Surrogate-model predictions for known or invented materials (not first-principles results)

| formula | symmetry | functional | remark | result |
|---|---|---|---|---|
| YAgP2S6 | P-31c | ML-HSE | - | electronic permittivity 5.22 |
| amorphous Fe63B28Cr9 | - | ML-r²SCAN | a learned potential made the glass; the modulus is about 15% above a fully relaxed glass's | Young's modulus 193 GPa |